Rough figures, taken from calculations and perturbed at random

With approximate HSE06, we obtain for zirconium at a hafnium site beside an Y_Hf substitution in monoclinic HfO2 in P21/c a transition level above valence band (0/-1) of 0.23 eV.
Calculations on Ga on Al's site next to Ga on Al's site in α-Al2O3 with approximate HSE06 (remark: some electrons of Ga_Al–Ga_Al(-2) may be the host's own) yield an energy of the 0/-2 transition above the valence band top of 7.35 eV.
Calculations on a nearest-neighbor pair of a vacant Si site and N at a C site in 4H-SiC with approximate HSE06 (remark: N_C–v_Si can rearrange into a lower defect; v_Si can rearrange into a lower defect) yield a pair binding energy (N_C(+1) + v_Si(-3) → N_C–v_Si(-2)) of 3.42 eV.